Approximate values from a learned model for real and hypothetical materials.

We ran ML-r2SCAN on largely disordered La3Pt in contact with a-HfO2, interfacial oxygen 7 nm⁻² (remark: a learned potential made the glass; this method failed a lab check) and found that its effective work function is 3.34 eV. When Ag3W in contact with a-HfO2 is calculated with ML-r2SCAN (remark: a learned potential made the glass; this method failed a lab check), the effective work function is 3.99 eV.